Estimated by a model fitted to DFT

Q: What does ML-predicted HSE06 give for a phosphorus–cobalt defect pair (P_Sn–Coᵢ) in alpha-SnO?
A: The pair binding energy (isolated defects minus complex) for n-type limit, EF = Ec is 0.82 eV.

Task: estimate the ML-estimated HSE06 result for Fe on Ti's site next to Hf on Ti's site in rutile TiO2 (P42/mnm).
Answer: pair binding energy (isolated defects minus complex) for Fermi level at the host's own trapped hole's level 0.1 eV

Task: estimate the ML-HSE06 result for a germanium–indium defect pair (GeZr–InZr) in monoclinic ZrO₂ (P2₁/c, no. 14).
Answer: pair binding energy (isolated defects minus complex) for (Ge_Zr-In_Zr)′′′ formed from Ge_Zr′′ + In_Zr′ -0.18 eV

Task: estimate the estimated HSE06 result for a cadmium–lithium defect pair (Cd_Ga–Liᵢ) in beta-Ga₂O₃ (C2/m, no. 12).
Answer: pair binding energy (isolated defects minus complex) for (Cd_Ga-Liᵢ)•• formed from Cd_Ga• + Liᵢ• -0.03 eV